Output of a DFT surrogate for possibly hypothetical materials (not first-principles results).

When I41md TaP(001) on P4mm PbTiO3(100) is calculated with ML-r2SCAN+rVV10, the interface dipole is 0.97 eV.

We ran ML-r2SCAN+rVV10 on a cubic LaAlO3(110)/rhombohedral Ca2Pt3O8(0001) junction and found that its interface dipole is 1.02 eV.

When a tetragonal FeF2(110)/matlockite-type BaHCl(001) junction is calculated with ML-r2SCAN+rVV10, the interface dipole is 0.49 eV.

When a hexagonal CaAgP(0001)/cubic Ge(111) junction is calculated with ML-r2SCAN+rVV10, the interface dipole is -2.11 eV.

When a SnSe(010) [Cmcm]/hexagonal PbI2(0001) [4H polytype] junction is calculated with ML-r2SCAN+rVV10, the interface dipole is 0.08 eV.

When a cubic TiW(111) [bcc (111)]/rhombohedral LiCoO2(10-14) junction is calculated with ML-r2SCAN+rVV10, the interface dipole is -0.31 eV.

We ran ML-r2SCAN+rVV10 on a rhombohedral SmSI(0001)/tetragonal InGaAs2(100) [zincblende (110)] junction and found that its interface dipole is -0.23 eV.

We ran ML-r2SCAN+rVV10 on a fcc Cu(110)/cubic CsHgF3(110) junction and found that its interface dipole is -0.93 eV.

When an orthorhombic Hf3AlN(001)/cubic Ge(100) junction is calculated with ML-r2SCAN+rVV10, the interface dipole is -0.59 eV.

We ran ML-r2SCAN+rVV10 on Pm-3m Ti3AlC(100) on P21 HfZrO4(102) [ferroelectric hafnia (210)] and found that its interface dipole is 1.22 eV.

We ran ML-r2SCAN+rVV10 on R-3m Bi4Se3(0001) on P4/nmm LaOF(101) and found that its interface dipole is 0.15 eV.

When a cubic NbN(100)/hexagonal InN(10-10) junction is calculated with ML-r2SCAN+rVV10, the interface dipole is -1.34 eV.

When a cubic AlAs(111)A/cubic CdF2(111) junction is calculated with ML-r2SCAN+rVV10, the interface dipole is 0.36 eV.

We ran ML-r2SCAN+rVV10 on Fm-3m PbS(100) on R-3m YOF(0001) and found that its interface dipole is 0.03 eV.

We ran ML-r2SCAN+rVV10 on a tetragonal AgAlSe2(101)/C-type Gd2O3(110) junction, coincidence cell 2 and found that its interface dipole is 2.42 eV.

When I41/a CaZnF4(112) on P63/mmc MoS2(0001) is calculated with ML-r2SCAN+rVV10, the interface dipole is 0.27 eV.